Estimates from a network trained on simulations (not calculations).

ML-r2SCAN run on Pd2PtCu in I-4m2 finished: hyperbolic bandwidth = 0.00 eV
ML-r2SCAN run on AlLa₂Ru intermetallic in P3̄m1, trigonal finished: minimum unscreened plasma frequency = 3.0 eV
ML-r2SCAN run on CaRhPd₂ intermetallic in Pnma, orthorhombic finished: imaginary dielectric function ε2 (interband only) at 1 eV = 41
ML-r2SCAN run on TcMn₂C (technetium manganese carbide) in Pnma, orthorhombic finished: absolute DOS spin polarization at EF = 0 %
ML-r2SCAN run on NbNi₃ intermetallic in P2₁/m, monoclinic finished: elastic tensor component C11 = 374 GPa
ML-r²SCAN, against HSE06's band edges run on Be₂GaPN₄ in Pc, monoclinic, Naᵢ finished: min(ET − EV, EC − ET) for the deepest defect level = 1.1 eV
ML-r2SCAN run on In₆Ga₈Ag₆PdRh₅ in C2/m, monoclinic finished: minimum unscreened plasma frequency = 3.6 eV
ML-r2SCAN run on Ca₂MoZn₃ intermetallic in Cm, monoclinic finished: formation energy with SOC = -0.1 eV per atom
ML-r2SCAN run on La₃Pd₂CuIr₃ intermetallic in P6̄2m, hexagonal finished: reflectance at 633 nm = 54 %
ML-r2SCAN run on SrIrGa₆ intermetallic in P4/mmm, tetragonal finished: lightness in the CIE L*a*b* color space = 79
ML-HSE06 run on ordered BaTe₀.₅Se₀.₂₅S₀.₂₅ in P2/m, monoclinic finished: predicted band gap with SOC = 2.1 eV
ML-r2SCAN run on HfZnNi₂ intermetallic in P4/mmm, tetragonal finished: imaginary dielectric function ε2 (interband only) at 1.5 eV = 18
ML-r2SCAN run on LuAl3C3 in P63/mmc, at 300 K finished: lattice thermal conductivity = 9 W/(m K)
ML-PBE0 run on Rb2AgScF6 in Fm-3m finished: magnetization M = 0.00 μ_B/atom
ML-r²SCAN+rVV10 run on CaPdBiSb in Cmcm finished: E_coh per atom = 3.7 eV per atom
ML-r²SCAN+rVV10 shifted to the HSE06 gap run on ordered KIn₀.₅Al₀.₅S₂ in I4̄, tetragonal finished: long-wavelength birefringence = 0.09